Rough figures, taken from calculations and perturbed at random.

Going by approximate PBE0, the pairing energy (C_Al³⁻ + Hf_Al⁰ ⇌ (C_Al–Hf_Al)³⁻, positive = bound) for Hf_Al-C_Al in corundum (Al₂O₃) (remark: C_Al–Hf_Al(-3) has rearranged away from the named sites; the host may rearrange around C_Al–Hf_Al(-3); the host may rearrange around C_Al(-3)) should be about 3.14 eV.
Approximate r²SCAN segregation energy from bulk In₀.₅Ga₀.₅P for an interstitial fluorine atom at the interface of In₀.₅Ga₀.₅P grown on (001)-oriented GaAs (sheet concentration of 1.56×10¹⁴ atoms/cm²): -0.21 eV.
The approximate r²SCAN+rVV10 value of the ideal work of separation for monoclinic Co₂Al₉(101) on a trigonal Ge₂Sb₂Te₅(0001) substrate (remark: this method failed a lab check: work of separation) is about 0.99 J m-2.
Entry for a Σ5(310) grain boundary in Mo with C at interstitial site 1, O at interstitial site 2 and substitutional C at the tight site: approximate HSE06 (Ansatz, on a learned potential's structure, coarse mesh) E_seg per defect = about -2.10 eV.
